| compound | space group | method | remark | top optical phonon [cm-1] |
|---|---|---|---|---|
| Pr4Al3GaO12 | P6_3/m, hexagonal | ML-r2SCANh | without LO-TO splitting | 803 |